Machine-learning estimates, not calculations

[estimated r2SCAN+rVV10] MnAs (10-10)/Ni3Sn4 (20-1) junction: work of separation per unit area = 1.7 J/m²
[estimated r2SCAN+rVV10] TiSi2 (010) [Fddd]/hexagonal CdSe (0001)A junction (remark: this method failed a lab check: work of separation): work of separation per unit area = 1.1 J/m²
[estimated r2SCAN+rVV10] Cs2HgO2 (001)/AgAlTe2 (110) junction: work of separation per unit area = 0.3 J/m²
[estimated r2SCAN+rVV10] Fd-3m ZnFe2O4(100) on R-3m CuGaO2(01-12): work of separation per unit area = 1.4 J/m²